Surrogate-model predictions (not calculations)

ML-r²SCAN run on SeNiAs in I41md finished: luminous transmittance of a 10 nm thick film = 23.6 %
ML-r²SCAN run on Ga2ZnBaGe in I4mm, No. 107 finished: luminous transmittance of a 10 nm thick film = 16.9 %
ML-r²SCAN run on W4IrRe4Ta6Zr3 in I-4, No. 82 finished: luminous transmittance of a 10 nm thick film = 16.1 %
ML-r²SCAN+rVV10 run on Y8Sb4Te12S3 in R-3m finished: luminous transmittance of a 10 nm thick film = 37.5 %
ML-r²SCAN run on Th2SnBRh13W in R-3m, No. 166 finished: luminous transmittance of a 10 nm thick film = 15.4 %
ML-r²SCAN run on In4P3N in P-43m finished: luminous transmittance of a 10 nm thick film = 56.4 %
ML-r²SCAN run on PdSc2Ca in P4/mmm, No. 123 finished: luminous transmittance of a 10 nm thick film = 41.2 %
ML-r²SCAN run on Ba4AgGe3 in Pmm2 finished: luminous transmittance of a 10 nm thick film = 33.7 %
ML-r²SCAN run on ZnRhLa3 in C2/m, No. 12 finished: luminous transmittance of a 10 nm thick film = 25.1 %
ML-r²SCAN run on ZnAlSc6Ba8 in P4/mmm, No. 123 finished: luminous transmittance of a 10 nm thick film = 38.5 %
ML-r²SCAN run on La4Pd3In in P4/mmm finished: luminous transmittance of a 10 nm thick film = 27.7 %
ML-r²SCAN run on Se3Mg2Ga9 in Immm, No. 71 finished: luminous transmittance of a 10 nm thick film = 15.7 %
ML-r²SCAN run on Ga4Ni3IrCa2 in Imm2, No. 44 finished: luminous transmittance of a 10 nm thick film = 29.1 %
ML-r²SCAN run on Te3AsSe3 in P63/m finished: luminous transmittance of a 10 nm thick film = 23.2 %
ML-r²SCAN run on Sn7Ni2Nd3 in Cmmm, No. 65 finished: luminous transmittance of a 10 nm thick film = 20.4 %
ML-r²SCAN run on Ag4Ga2Ti3Zr6 in P3m1, No. 156 finished: luminous transmittance of a 10 nm thick film = 21.8 %
ML-r²SCAN run on Sc4SiRu2Zn in R-3m, No. 166 finished: luminous transmittance of a 10 nm thick film = 29.4 %
ML-r²SCAN run on Sn4Zn2Mg6SrBa2 in P-62m, No. 189 finished: luminous transmittance of a 10 nm thick film = 17.4 %
ML-r²SCAN run on CuFe3Ga8 in C2/m, No. 12 finished: luminous transmittance of a 10 nm thick film = 17.5 %
ML-r²SCAN+rVV10 run on Sr2C in R-3m, No. 166 finished: luminous transmittance of a 10 nm thick film = 68.2 %
ML-r²SCAN run on SnPtFe in F-43m, No. 216 finished: luminous transmittance of a 10 nm thick film = 28.7 %
ML-r²SCAN run on HfNbCSb in P-3m1, No. 164 finished: luminous transmittance of a 10 nm thick film = 26.8 %
ML-r²SCAN run on Zn15Rh2Sr2 in R-3m, No. 166 finished: luminous transmittance of a 10 nm thick film = 23.1 %
ML-r²SCAN run on Zn4IrSc3 in P42/nnm, No. 134 finished: luminous transmittance of a 10 nm thick film = 26.5 %
ML-r²SCAN run on InPt3Zn2Y3 in Amm2, No. 38 finished: luminous transmittance of a 10 nm thick film = 32.7 %
ML-r²SCAN run on Sn2Ag3Ir2Al in P3m1, No. 156 finished: luminous transmittance of a 10 nm thick film = 34.2 %
ML-r²SCAN run on Ga3AuPt4Ca2 in P-4m2, No. 115 finished: luminous transmittance of a 10 nm thick film = 30.9 %
ML-r²SCAN run on ZnCu3Ag2GeBi2 in P4/mmm, No. 123 finished: luminous transmittance of a 10 nm thick film = 20.3 %
ML-r²SCAN run on MgSm2GeC in P4/mmm, No. 123 finished: luminous transmittance of a 10 nm thick film = 27.0 %
ML-r²SCAN run on In2Mg5Ba in Immm, No. 71 finished: luminous transmittance of a 10 nm thick film = 18.2 %
ML-r²SCAN run on Ir2NiCuMg8 in P21/m, No. 11 finished: luminous transmittance of a 10 nm thick film = 25.5 %
ML-r²SCAN run on Ni2ScP2 in I4/mmm, No. 139 finished: luminous transmittance of a 10 nm thick film = 28.6 %